Output of a DFT surrogate for materials that may not exist

At the ML-DFT (r2SCAN) level, Al2CdTeO6 (C2/c) (evaluated at temperature T = 300 K) shows a lattice thermal conductivity without isotope scattering of 5.4 W/m·K.
At the ML-r2SCAN+rVV10 level, Ge30H22Sb2O6 (P-1) shows an electron effective mass of 0.58 m_e.
According to ML-DFT (r2SCAN), the CuV2Ge4 (010) surface (Cmcm) has a work function φ of 4.43 eV.
At the ML-DFT (r2SCAN) level, ZnSr4O5 (Pnma) shows a m_h* of 2.75 m_e.
At the ML-r2SCAN+rVV10 level, Bi2Cd (I4122) shows a heat of formation of 0.05 eV per atom.
At the ML-r2SCAN+rVV10 with HSE06 band edges level, an Al2O3(0001) (R-3c)/K2S(111) (Fm-3m) junction shows a valence band offset of Al2O3 with respect to K2S of -1.46 eV.
According to ML-r2SCAN+U, Ca2TaScO6 (R3) has a G-modulus of 76 GPa.
At the ML-r2SCAN+rVV10 level, BaLiAs (P63/mmc) shows an average linear thermal expansion coefficient at 300 K of 16.4 ×10⁻⁶ K⁻¹.